Surrogate-model predictions

With surrogate r2SCAN+rVV10, we obtain for the hexagonal NdGa2(10-11)/trigonal TiTe2(0001) interface a work of separation of 0.98 J/m².

Calculations on the cubic CoAl(110)/cubic SrMg(110) interface with surrogate r2SCAN+rVV10 yield a work of separation of 2.11 J/m².

With surrogate r2SCAN+rVV10, we obtain for the hexagonal WSe2(0001)/tetragonal BaTiO3(110) interface a work of separation of 0.32 J/m².

Calculations on the cubic TiRu(100)/rhombohedral MoB2(10-14) interface with surrogate r2SCAN+rVV10 yield a work of separation of 4.38 J/m².

With surrogate r2SCAN+rVV10, we obtain for the cubic SrMg(110)/hexagonal Hf2S(10-10) interface a work of separation of 1.57 J/m².

With surrogate r2SCAN+rVV10, we obtain for a film of AgMg(110) on Si-terminated RuSi(111) (remark: this method has passed no lab check, and failed one on pairs that react) a work of separation of 2.22 J/m².

With surrogate r2SCAN+rVV10, we obtain for a film of La(111) on MoC(10−10) (remark: this method has passed no lab check, and failed one on pairs that react) a work of separation of 3.68 J/m².

Calculations on the tetragonal Ni2B(211)/body-centered cubic W(100) interface with surrogate r2SCAN+rVV10 yield a work of separation of 5.69 J/m².

With surrogate r2SCAN+rVV10, we obtain for the P-Ti3AlC(111)/cubic Si(111) interface (remark: this method failed a lab check: work of separation) a work of separation of 3.5 J/m².

With surrogate r2SCAN+rVV10, we obtain for the ε-GaSe(0001)/hexagonal TlInS2(0001) interface a work of separation of 0.21 J/m².

With surrogate r2SCAN+rVV10, we obtain for the cubic Mo3Ga(100)/cubic HfO2(110) interface (remark: this method failed a lab check: work of separation) a work of separation of 1.84 J/m².

Calculations on the cubic MgAg(110)/body-centered cubic Ta(100) interface with surrogate r2SCAN+rVV10 yield a work of separation of 2.61 J/m².